## rhombohedral InBiF6 (space group No. 148), V_F
ML-HSE06 results
remark: further charges may be stable
transition level above valence band (+1/0): 3.8 eV

## triclinic C7H11NbO8Sr (space group No. 2)
ML-r²SCAN+rVV10 results
bulk modulus: 25 GPa